## In3FeS6 (space group P6322, #182)
ML-r2SCAN meta-GGA results
estimated derivative of the smallest direct gap with respect to ln V: 0.74 eV

## Mn6Be2Br3O4F9 (space group C2/c, #15)
ML-r²SCAN+U results
estimated derivative of the smallest direct gap with respect to ln V: 0.31 eV

## Pt2Al2O7 (space group C2/m)
ML-r2SCAN meta-GGA results
estimated derivative of the smallest direct gap with respect to ln V: -2.34 eV

## gallium niobate (space group C2/m, #12)
ML-r2SCAN meta-GGA results
estimated derivative of the smallest direct gap with respect to ln V: -1.95 eV